A fitted model's guesses for possibly hypothetical materials:

* amorphous Si63Cu37 oxynitride with 50% N: ML-r2SCAN (remark: a learned potential made the glass) static dielectric constant 8.6
* K3RbS2O8(0001) surface [P-3m1, No. 164], from the bulk band edges: ML-HSE06 ionization potential 6.17 eV